{"formula": "Sr₂LaPaO₆", "sg": "C2/m", "xc": "ML-r2SCAN+SOC", "spin splitting of the valence band [meV]": 0.0}
{"formula": "C₂H₆KN₄O₄P", "sg": "Fdd2", "xc": "ML-r2SCAN+SOC", "spin splitting of the valence band [meV]": 0.0}